Estimates for ideal, clean interfaces

{"formula": "PtSn (10-10) [P6_3/mmc] deposited on WC (10-10) [P-6m2]", "xc": "estimated r2SCAN+rVV10", "work of separation [J/m²]": 1.95}
{"formula": "CaTi2O4 (001) [Cmcm] deposited on Au (110) [Fm-3m]", "xc": "estimated r2SCAN+rVV10", "work of separation [J/m²]": 2.01}
{"formula": "CaS (100) [Fm-3m] deposited on PbS (110) [Fm-3m]", "xc": "estimated r2SCAN+rVV10", "work of separation [J/m²]": 0.56}
{"formula": "Ni2Si (100) [Pnma] deposited on CdF2 (110) [Fm-3m]", "xc": "estimated r2SCAN+rVV10", "remark": "this method failed a lab check: work of separation", "work of separation [J/m²]": 1.25}
{"formula": "Cu (110) [Fm-3m] deposited on SrIn2P2 (0001) [P6_3/mmc]", "xc": "estimated r2SCAN+rVV10", "remark": "this method failed a lab check: work of separation", "work of separation [J/m²]": 2.4}
{"formula": "I4/m Ti5Se4(110) on I4/mmm VNi3(001)", "xc": "estimated r2SCAN+rVV10", "work of separation [J/m²]": 2.24}
{"formula": "W (100) [Pm-3n] deposited on MgI2 (0001) [P-3m1]", "xc": "estimated r2SCAN+rVV10", "remark": "this method failed a lab check: work of separation", "work of separation [J/m²]": 0.5}
{"formula": "Ni3Se2 (01-12) [R32] deposited on Au (100) [Fm-3m]", "xc": "estimated r2SCAN+rVV10", "work of separation [J/m²]": 1}
{"formula": "Pm-3m Ni3Ge(100) on Fm-3m Mg2Si(110)", "xc": "estimated r2SCAN+rVV10", "remark": "this method failed a lab check: work of separation", "work of separation [J/m²]": 3.74}
{"formula": "Cu3NbSe4 (110) [P-43m] deposited on ZnAl2O4 (110) [Fd-3m]", "xc": "estimated r2SCAN+rVV10", "work of separation [J/m²]": 1.19}
{"formula": "Cu2SnTe3 (010) [Imm2] deposited on FeNi3 (111) [Pm-3m]", "xc": "estimated r2SCAN+rVV10", "work of separation [J/m²]": 1.82}
{"formula": "Li (110) [Im-3m] deposited on LaGaO3 (100) [Pnma]", "xc": "estimated r2SCAN+rVV10", "remark": "this method failed a lab check: work of separation", "work of separation [J/m²]": 1.69}
{"formula": "Na2PtO2 (001) [Immm] deposited on CaP (10-10) [P-62m]", "xc": "estimated r2SCAN+rVV10", "work of separation [J/m²]": 1.09}
{"formula": "Cu6Sn5 (110) [C2/c] deposited on TiN (100) [Fm-3m]", "xc": "estimated r2SCAN+rVV10", "work of separation [J/m²]": 1.45}
{"formula": "Ti2N (111) [P4_2/mnm] deposited on BAsO4 (100) [I-4]", "xc": "estimated r2SCAN+rVV10", "remark": "this method failed a lab check: work of separation", "work of separation [J/m²]": 4.43}
{"formula": "MgB2 (10-11) [P6/mmm] deposited on YB2 (11-20) [P6/mmm]", "xc": "estimated r2SCAN+rVV10", "work of separation [J/m²]": 2.45}